Crystal & Functional & Remark & Static dielectric constant \\
\hline
non-crystalline Al$_{27.6}$Ba$_{20}$O$_{34}$N$_{18.3}$ & ML-DFT (r2SCAN) & a learned potential made the glass & 13.5 \\
amorphous B37Sn37Ga26 oxide & ML-DFT (r2SCAN) & a learned potential made the glass & 10.0 \\
non-crystalline Ti$_{30.8}$Y$_{3}$O$_{66.2}$ & ML-DFT (r2SCAN) & a learned potential made the glass & 31.2 \\
non-crystalline Si$_{37.9}$La$_{4.7}$O$_{6.9}$N$_{50.6}$ & ML-DFT (r2SCAN) & a learned potential made the glass & 10.6 \\
amorphous Ti76Ca24 oxynitride with 32% N & ML-DFT (r2SCAN) & a learned potential made the glass & 27.9 \\
non-crystalline germanium-antimony-tellurium (56 at.% Ge, 16 at.% Sb and 28 at.% Te) & ML-DFT (r2SCAN) & a learned potential made the glass & 30.3 \\
non-crystalline Ta$_{22.9}$Nb$_{3.6}$Li$_{1.8}$La$_{1.8}$O$_{69.9}$ & ML-DFT (r2SCAN) & a learned potential made the glass & 19.7 \\
non-crystalline Al$_{26.4}$Sn$_{6.4}$Si$_{4.9}$O$_{62.3}$ & ML-DFT (r2SCAN) & a learned potential made the glass & 9.2 \\
non-crystalline gallium-germanium-antimony-tellurium (28 at.% Ga, 25 at.% Ge, 23 at.% Sb and 24 at.% Te) & ML-DFT (r2SCAN) & a learned potential made the glass & 23.8 \\
amorphous Sn55Ga21In18Si6 oxide & ML-DFT (r2SCAN) & a learned potential made the glass & 13.7 \\
non-crystalline Bi$_{17.5}$Zr$_{14}$W$_{3.5}$O$_{64.9}$ & ML-DFT (r2SCAN) & a learned potential made the glass & 24.4 \\
amorphous Ge51Te32P17 & ML-DFT (r2SCAN) & a learned potential made the glass & 29.5 \\